Within ML-r2SCAN+U+rVV10, monoclinic K2CoCl4(112) in P21/c (from the bulk band edges) is found to have an ionisation energy of 6.77 eV. Within ML-HSE06, orthorhombic Te5P2O18(112) in Cmcm (from the bulk band edges) is found to have an ionisation energy of 8.31 eV. monoclinic SrCa(O2)2(20-1) in C2/m (from the bulk band edges) was studied in ML-HSE06, where its ionisation energy equals 5.51 eV. Within ML-r²SCAN, tetragonal Mg4BeS5(116) in I-4m2 (from the bulk band edges) is found to have an ionisation energy of 6.53 eV.